Rough figures, taken from calculations and perturbed at random

Task: estimate the approximate r2SCAN result for diffusing Zr interstitials [+4] in TiO2 (P42/mnm) (rutile) (remark: In r2SCAN a form with the displaced host atom further from the guest, or the host further rearranged, lies up to 0.5 eV below the lowest compact form).
Answer: migration enthalpy (along [0 0 1]) 1.29 eV

Task: estimate the approximate HSE06 result for Lu replacing a Hf atom next to a Si atom occupying a Hf site in monoclinic HfO2 (remark: the host may rearrange around Lu_Hf–Si_Hf(+1)).
Answer: ε(+1/0) − E_V 0.39 eV

Task: estimate the approximate HSE06 result for C on N's site next to interstitial H in wurtzite GaN (P63mc).
Answer: pair binding energy at total charge 0 1.23 eV

Q: What does approximate HSE06 give for a nearest-neighbor pair of Hf on the Al site and substitutional Hf on the Al sublattice in rhombohedral LaAlO3 (remark: the host may rearrange around Hf_Al–Hf_Al(0))?
A: The binding energy of the complex formed via Hf_Al(+1) + Hf_Al(+1) + 2 e⁻ → Hf_Al–Hf_Al(0) is 0.68 eV.

Task: estimate the approximate HSE06 result for one Sr atom in place of a host Zr atom in the first coordination shell of Ca substituting for Zr in monoclinic ZrO2.
Answer: binding energy for Ca_Zr(-2) + Sr_Zr(-2) → Ca_Zr–Sr_Zr(-4) -0.49 eV

Task: estimate the approximate HSE06 result for the Mg_Al-N_O complex in α-Al2O3.
Answer: pair binding energy (Mg_Al(-1) + N_O(+3) → Mg_Al–N_O(+2)) 1.69 eV

Task: estimate the approximate r2SCAN result for interstitial He in Ti (P63/mmc) (hcp).
Answer: activation energy for migration (in all three dimensions) 0.52 eV

Q: What does approximate r2SCAN give for Mg_Ga + V_Ga complex in charge state -4 in GaSb (F-43m) (zinc-blende) (remark: The guest and the vacancy have formal charges of one sign, so they may repel, and be kept together only by the definition; In r2SCAN a form with the empty site further from the guest, or the host further rearranged, lies up to 0.1 eV below the lowest compact form; The r2SCAN search in 128 sites also met a path whose top is at only about 1.6 eV)?
A: The migration barrier (in all three dimensions) is 1.89 eV.

Q: What does approximate HSE06 give for the Y_Ca substitutional defect and a single Y atom replacing Ca side by side in fluorite CaF2?
A: The binding energy for Y_Ca(+1) + Y_Ca(+1) → Y_Ca–Y_Ca(+2) is -0.64 eV.

Q: What does approximate HSE06 give for the interstitial Co atom carrying total charge +1 in 4H-SiC (unpaired electrons: 2)?
A: The migration barrier (within the (0 0 1) plane) is 1.87 eV.

Task: estimate the approximate HSE06 result for O at a C site beside Ge substituting for C in diamond (C).
Answer: pair binding energy (Ge_C(0) + O_C(0) → Ge_C–O_C(0)) 2.03 eV

Task: estimate the approximate HSE06 result for the Cl-on-Te substitution immediately neighbouring the P_Te substitutional defect in ZnTe (F-43m) (remark: the host may rearrange around Cl_Te–P_Te(-2); the host may rearrange around Cl_Te(-1)).
Answer: binding energy of the -2 complex 0.13 eV

Q: What does approximate HSE06 give for Al on Si's site next to S on O's site in alpha-quartz SiO2 (P3221)?
A: The binding energy for E_F pinned at the conduction band's bottom is -0.15 eV.

Q: What does approximate HSE06 give for Be on Ga's site next to Ca on Ga's site in monoclinic Ga2O3 (remark: the host may rearrange around Be_Ga–Ca_Ga(+1))?
A: The +1/0 level below the conduction band minimum is 4.1 eV.

Task: estimate the approximate r2SCAN result for the +2 state of Mg atom at an interstitial site in In2O3 (Ia-3) (bixbyite).
Answer: migration energy (in all three dimensions) 1.53 eV

Task: estimate the approximate HSE06 result for Sb on Ge's site next to a vacancy of O in rutile GeO2 (P42/mnm).
Answer: transition level below conduction band (+3/+1) 2.27 eV

Task: estimate the approximate HSE06 result for a nearest-neighbor pair of a vacant aluminum site and substitutional tellurium on the arsenic sublattice in zinc-blende AlAs (F-43m).
Answer: -1/-2 ionization level above the VBM 1.47 eV

Task: estimate the approximate HSE06 result for vacancy-assisted C on Ge sites (with V_Ge), q = -2 in germanium.
Answer: energy barrier for diffusion (excluding formation) (in all three dimensions) 2.66 eV

Task: estimate the approximate HSE06 result for the nearest-neighbour configuration of In substituting for Ga and Ga at a site normally held by As in zinc-blende GaAs.
Answer: charge-neutral pair binding energy 0.34 eV

Task: estimate the approximate r2SCAN result for diffusing F interstitials, q = +1 in SrTiO3 (tetragonal) (remark: r2SCAN's barrier changed by +0.56 eV from the smaller supercell to the larger, so it may not be converged in the cell's size; At the highest saddle the closed shell isn't the lowest electronic state).
Answer: hopping barrier for long-range diffusion (in all three dimensions) 2.27 eV

Task: estimate the approximate r2SCAN result for Sn in interstitial configuration, q = +2 in ZnO (wurtzite).
Answer: hopping barrier for long-range diffusion (within the (0 0 1) plane) 0.76 eV

Task: estimate the approximate HSE06 result for Be on Al's site next to Y on Al's site in wurtzite AlN.
Answer: energy of the 0/-1 transition below the conduction band bottom 4.66 eV

Task: estimate the approximate HSE06 result for the Si-on-B substitution in the first coordination shell of the Si-on-B substitution in cubic BAs (F-43m).
Answer: transition level above valence band (+2/+1) 1.99 eV

Task: estimate the approximate HSE06 result for the first-neighbour pair formed by substitutional Sc on the Mg site and a single Ti atom replacing Mg in rock-salt MgO.
Answer: neutral complex dissociation energy 1.03 eV

Q: What does approximate HSE06 give for magnesium at a scandium site in bixbyite Sc2O3 (remark: the host may rearrange around Mg_Sc(+1))?
A: The +1/0 charge-state transition energy above the VBM is 0.47 eV.

Q: What does approximate HSE06 give for hafnium substituting for indium paired with lithium replacing a zinc atom in InGaZnO4 (P2/m) (an ordered alloy)?
A: The binding energy (positive if they attract) (Hf_In(+1) + Li_Zn(0) → Hf_In–Li_Zn(+1)) is 0.28 eV.

Q: What does approximate HSE06 give for C on O's site next to Ga on Hf's site in HfZrO4 (Pc) (an ordered alloy)?
A: The binding energy for all-neutral constituents is 4.13 eV.

Task: estimate the approximate HSE06 result for the Ge vacancy paired with the V_Si defect at nearest-neighbour distance in SiGe, ordered as zinc blende (the real alloy is random) (remark: v_Ge–v_Si can rearrange into a lower defect).
Answer: position of the -1/-2 level above the VBM 0.55 eV

Q: What does approximate HSE06 give for Si on In's site next to interstitial H in zinc-blende InP?
A: The pair binding energy for a Fermi level at mid-gap is -0.44 eV.

Q: What does approximate HSE06 give for C at a site normally held by Si and an interstitial Co atom side by side in diamond cubic Si (Fd-3m)?
A: The +1/0 thermodynamic level (from VBM) is 0.57 eV.

Task: estimate the approximate r2SCAN result for vacancy-mediated In_W (V_W partner) in W (bcc).
Answer: migration barrier (in all three dimensions) 1.7 eV

Q: What does approximate HSE06 give for Nb on Sn's site next to a vacancy of Sn in rutile SnO2 (remark: Nb_Sn–v_Sn can rearrange into a lower defect; v_Sn(-4) may not be converged; v_Sn can rearrange into a lower defect)?
A: The binding energy (positive if they attract) (Fermi level at the conduction band's bottom) is 3.28 eV.